Surrogate-model predictions

{"formula": "tetragonal TiGa3(112)/β′-TaRu(111) interface", "xc": "ML-estimated r2SCAN+rVV10", "work of separation W_sep [J/m2]": 3.85}